# Properties predicted by machine learning for possibly hypothetical materials (not calculations)

Li3AmSb2 (space group P-3m1) by ML-r2SCAN (remark: without LO-TO splitting) => maximum zone-center phonon frequency (no LO-TO splitting) 340 cm^-1
rhombohedral Sn3Bi2S6 (space group R-3m) by ML-r²SCAN+rVV10 (remark: without LO-TO splitting) => maximum zone-center phonon frequency (no LO-TO splitting) 252 cm^-1